Q: What does ML-r²SCAN give for a dilute Al impurity in Cu?
A: The solution energy referenced to the solute's elemental chemical potential is -0.76 eV.

Task: estimate the ML-r2SCAN and r2SCAN+rVV10 result for PaOF3 [No. 12].
Answer: ε_∞ 3.16

Q: What does ML-r2SCAN+rVV10 give for ZrPdF8 [No. 1]?
A: The bulk elastic modulus is 35.4 GPa.

Task: estimate the ML-r2SCAN+rVV10 result for MnNaCs2Cl6 [No. 225].
Answer: estimated energy band gap 0.00 eV

Task: estimate the ML-r2SCAN+rVV10 result for R-3m Sb2Te2Se(0001) on I4/mmm Ba2SnO4(001) (remark: this method failed a lab check).
Answer: work of separation W_sep 0.30 J m-2

Q: What does ML-r2SCAN with HSE06 band edges give for TiS on InP(001) (remark: this method failed a lab check)?
A: The E_c − E_F at the interface is 0.37 eV.

Q: What does ML-r²SCAN give for CaZn6CdS8 [P212121] (remark: without LO-TO splitting)?
A: The highest Γ-point phonon frequency is 363 cm^-1.

Task: estimate the ML-HSE06 result for Ca16Eu8Si3Ag21Bi8Sb16 [No. 160].
Answer: estimated energy band gap 0.07 eV